Q: What does ML-r2SCAN with HSE06 band edges give for Ga2AsP(001) covered by LaSe (remark: this method failed a lab check)?
A: The ΦBn is 1.18 eV.

Task: estimate the ML-r2SCAN with HSE06 band edges result for SiGe(001) covered by RuSb (remark: this method failed a lab check).
Answer: ΦBn 0.74 eV

Task: estimate the ML-r2SCAN with HSE06 band edges result for ZrGa on In2AsP(001) (remark: this method failed a lab check).
Answer: ΦBn -0.09 eV

Q: What does ML-r2SCAN with HSE06 band edges give for AlN(000-1) covered by ScIr (remark: this method failed a lab check)?
A: The ΦBn is 2.64 eV.